Surrogate-model predictions

ML-HSE06 hybrid DFT run on alpha-calcium fluoride, Te–F defect pair (Te_{F}–F_{i}) (remark: shallow levels aren't counted) finished: ε(+4/+3) − Ev = 1.45 eV
ML-estimated HSE06 hybrid DFT run on InGaZnO4 (IGZO) (P2/m), N–K defect pair (N_{O}–K_{i}), an ordered alloy (remark: shallow levels aren't counted) finished: ε(+1/0) − Ev = 1.51 eV